According to ML-r²SCAN, Ta6Mn12Co9Ge4Ir27 (Pmmm) has a cohesive energy with spin-orbit coupling of 5.84 eV/atom.
At the ML-r²SCAN level, YFePt (#189) shows a cohesive energy with spin-orbit coupling of 5.33 eV/atom.
According to ML-r²SCAN, Ca2Mn16Ag3Au3 (#2) has a cohesive energy with spin-orbit coupling of 3.24 eV/atom.
According to ML-r²SCAN, Hf3AlCo8 (#160) has a cohesive energy with spin-orbit coupling of 5.19 eV/atom.
According to ML-r²SCAN+rVV10, Ge11H5AuAt2F5N (#2) has a cohesive energy with spin-orbit coupling of 3.40 eV/atom.
According to ML-r²SCAN, TaMg2Rh (#123) has a cohesive energy with spin-orbit coupling of 4.25 eV/atom.
According to ML-r²SCAN, Hf3Ni12Ga (P4/mmm) has a cohesive energy with spin-orbit coupling of 5.17 eV/atom.
At the ML-r²SCAN level, Y4RhAl3 (Pmm2) shows a cohesive energy with spin-orbit coupling of 4.61 eV/atom.
According to ML-r²SCAN, Yb8ZnAg7 (R32) has a cohesive energy with spin-orbit coupling of 2.75 eV/atom.
According to ML-r²SCAN, Sc3Hf3TiAu8 (#139) has a cohesive energy with spin-orbit coupling of 4.91 eV/atom.
According to ML-r²SCAN, Mg3NiPt2Sn3 (#189) has a cohesive energy with spin-orbit coupling of 3.70 eV/atom.
According to ML-r²SCAN, IrAs3O9 (P4/ncc) has a cohesive energy with spin-orbit coupling of 4.14 eV/atom.
At the ML-r²SCAN level, BiCu2Te3 (Fdd2) shows a cohesive energy with spin-orbit coupling of 2.65 eV/atom.
According to ML-r²SCAN, Mg2PdZn5 (I4/mmm) has a cohesive energy with spin-orbit coupling of 2.06 eV/atom.
At the ML-r²SCAN level, RbIrInH6 (P-1) shows a cohesive energy with spin-orbit coupling of 2.76 eV/atom.
According to ML-r²SCAN, Ni7CuZn4 (#2) has a cohesive energy with spin-orbit coupling of 3.63 eV/atom.
According to ML-r²SCAN+rVV10, CaAsP (#62) has a cohesive energy with spin-orbit coupling of 3.89 eV/atom.
According to ML-r²SCAN, Ge2VIr2 (P4/mbm) has a cohesive energy with spin-orbit coupling of 5.26 eV/atom.
According to ML-r²SCAN+rVV10, C9H20Br5N (#82) has a cohesive energy with spin-orbit coupling of 3.82 eV/atom.
At the ML-r²SCAN level, Ti5CdSb3 (P63/mcm) shows a cohesive energy with spin-orbit coupling of 4.01 eV/atom.
According to ML-r²SCAN, La2MgGa7Si10 (#123) has a cohesive energy with spin-orbit coupling of 3.86 eV/atom.
According to ML-r²SCAN, Co3Fe4N2Si2 (#71) has a cohesive energy with spin-orbit coupling of 4.84 eV/atom.
At the ML-r²SCAN level, Ag2RhIr6 (#12) shows a cohesive energy with spin-orbit coupling of 5.41 eV/atom.
At the ML-r²SCAN level, Hf3NiC (#63) shows a cohesive energy with spin-orbit coupling of 6.74 eV/atom.
At the ML-r²SCAN level, Nb2RhSn (#123) shows a cohesive energy with spin-orbit coupling of 5.59 eV/atom.
At the ML-r²SCAN level, Au2RuIr6 (#12) shows a cohesive energy with spin-orbit coupling of 5.64 eV/atom.
At the ML-r²SCAN level, Sc3BiN (#11) shows a cohesive energy with spin-orbit coupling of 4.88 eV/atom.
According to ML-r²SCAN, AgScMo4O14 (#79) has a cohesive energy with spin-orbit coupling of 5.63 eV/atom.
At the ML-r²SCAN level, ScGa4Ru5 (#123) shows a cohesive energy with spin-orbit coupling of 4.91 eV/atom.
At the ML-r²SCAN level, Tb2Ca3Pt4 (#14) shows a cohesive energy with spin-orbit coupling of 4.94 eV/atom.
At the ML-r²SCAN level, Y12Ge5Sn (Immm) shows a cohesive energy with spin-orbit coupling of 4.70 eV/atom.
At the ML-r²SCAN level, ZrMn4 (#166) shows a cohesive energy with spin-orbit coupling of 3.78 eV/atom.